Output of a DFT surrogate for materials that may not exist.

Compound; Symmetry; Functional; L* (CIELAB colour)
Ca2NiAg; P4mm; ML-DFT-r2SCAN; 81.6
HfZrGe₄; #38; ML-DFT-r2SCAN; 79.1
Ca₃Y₆Ni₇As₆Rh₁₄; #6; ML-DFT-r2SCAN; 78.6
Ac₂Mg₂Pt₃Rh; #40; ML-DFT-r2SCAN; 77.4
ZrAl7; Fm-3m; ML-DFT-r2SCAN; 86.4
Zr₆C₄Sb; #63; ML-DFT-r2SCAN; 71.7
BaIn₂SnTe₄; #114; ML-r²SCAN+rVV10; 68.4
AlV₂Cd₆InCu₆; #156; ML-DFT-r2SCAN; 82.7
Mg₃HfNi₄; #123; ML-DFT-r2SCAN; 75.4
CrNi₂Pt₂; #12; ML-DFT-r2SCAN; 85.0
LaMgPdGa; #160; ML-DFT-r2SCAN; 76.1
BaTiCu3Sb2As; P4/nmm; ML-DFT-r2SCAN; 73.2
MgPdPtMn; #119; ML-DFT-r2SCAN; 82.5
Ti8Sn2Bi; C2/m; ML-DFT-r2SCAN; 77.3
VCrAu₂; #123; ML-DFT-r2SCAN; 79.1
Nb5Sb; Cmmm; ML-DFT-r2SCAN; 80.2